Compound & Symmetry & System & Method & Remark & Result \\
\hline
rutile IrO$_2$(110)/tetragonal Si$_3$Ge(112) [diamond structure (110)] & - & - & ML-r2SCAN+rVV10 & this method failed a lab check & work of separation 3.44 J/m² \\
crystalline NbPt deposited on a-Al$_2$O$_3$, with 4.5 interfacial O atoms per nm² & - & - & ML-r²SCAN & a learned potential made the glass & ideal work of separation with unrelaxed surfaces 2.70 J/m² \\
Co$_2$SbAs$_5$S$_{14}$ & P2$_1$/c & - & ML-r2SCAN+D4 & - & estimated VBM–CBM gap 0.88 eV \\
NiV$_2$O$_6$ & C2/m & Ni vacancy hopping, ion charge: 2, path: the easiest & ML-r2SCAN on a learned potential's paths & - & activation energy for migration 1.11 eV \\